# Neural-network predictions (not calculations)

With ML-r²SCAN, we obtain for AgCuVO4 (space group I-4) a mean phonon frequency of 332 cm-1.
Calculations on BaGe2O4 (space group Cmmm) with ML-r²SCAN yield a mean phonon frequency of 321 cm-1.
Calculations on GeSi4H2 (space group P3m1) with ML-r²SCAN yield a mean phonon frequency of 535 cm-1.
Calculations on Sr2Mg(BO3)2 (space group R-3m) with ML-r²SCAN yield a mean phonon frequency of 478 cm-1.
With ML-r²SCAN, we obtain for Hf2Cd3HgCl16 (space group P2/c) a mean phonon frequency of 150 cm-1.
Calculations on SrEr2O4 (space group Pnma) with ML-r²SCAN yield a mean phonon frequency of 283 cm-1.
With ML-r²SCAN, we obtain for Si2O2F3 (space group C2/c) a mean phonon frequency of 477 cm-1.
With ML-r²SCAN+U, we obtain for Ra6NbVFe2Au2O18 (space group Fm-3m) a mean phonon frequency of 270 cm-1.
Calculations on SnLuGaO4 (space group Imma) with ML-r²SCAN yield a mean phonon frequency of 303 cm-1.
With ML-r²SCAN, we obtain for Li2MnSnTe4 (space group Pc) a mean phonon frequency of 148 cm-1.
Calculations on Ca3NbAs3O (space group P21) with ML-r²SCAN+rVV10 yield a mean phonon frequency of 198 cm-1.
With ML-r²SCAN, we obtain for Al6TeO12 (space group R-3) a mean phonon frequency of 487 cm-1.
With ML-r²SCAN+rVV10, we obtain for Ge9Pd3Se7S18 (space group C2) a mean phonon frequency of 212 cm-1.
With ML-r²SCAN+U, we obtain for BaSrZnSiO6 (space group Pmc2_1) a mean phonon frequency of 355 cm-1.
With ML-r²SCAN, we obtain for La2ScInS6 (space group R3) a mean phonon frequency of 180 cm-1.
Calculations on Ta10Mn13N18 (space group I-43m) with ML-r²SCAN yield a mean phonon frequency of 344 cm-1.
Calculations on Li2LuO3 (space group Immm) with ML-r²SCAN yield a mean phonon frequency of 328 cm-1.
Calculations on CuTi(NH3)2(OH)6 (space group P-1) with ML-r²SCAN+rVV10 yield a mean phonon frequency of 1113 cm-1.
Calculations on Pb(SO3)2 (space group Pa-3) with ML-r²SCAN yield a mean phonon frequency of 458 cm-1.
Calculations on Ge2Te3 (space group R-3) with ML-r²SCAN yield a mean phonon frequency of 116 cm-1.
Calculations on Mg4Zn2CoP5 (space group P6_3/mmc) with ML-r²SCAN yield a mean phonon frequency of 221 cm-1.
With ML-r²SCAN, we obtain for ordered Hg0.5Cd0.5Te (space group Pbam) a mean phonon frequency of 86 cm-1.
Calculations on TlBi4In7S18 (space group Pmma) with ML-r²SCAN yield a mean phonon frequency of 176 cm-1.
Calculations on Zr5Ni4Al (space group P4/m) with ML-r²SCAN yield a mean phonon frequency of 162 cm-1.
With ML-r²SCAN, we obtain for AgRuPO4 (space group I-4) a mean phonon frequency of 420 cm-1.
Calculations on Mn3Si2TeSe12 (space group C2/m) with ML-r²SCAN+rVV10 yield a mean phonon frequency of 166 cm-1.
With ML-r²SCAN+U, we obtain for CaFeCrO4 (space group Imma) a mean phonon frequency of 365 cm-1.
With ML-r²SCAN, we obtain for NiLuAs (space group P4/nmm) a mean phonon frequency of 145 cm-1.
Calculations on TeP5 (space group Pmc21) with ML-r²SCAN yield a mean phonon frequency of 249 cm-1.
With ML-r²SCAN, we obtain for Y3MnGaS7 (space group P6_3) a mean phonon frequency of 201 cm-1.
With ML-r²SCAN+rVV10, we obtain for RbAlSe2 (space group P6_3/mmc) a mean phonon frequency of 155 cm-1.
With ML-r²SCAN, we obtain for Sr2TaN3 (space group C2/c) a mean phonon frequency of 305 cm-1.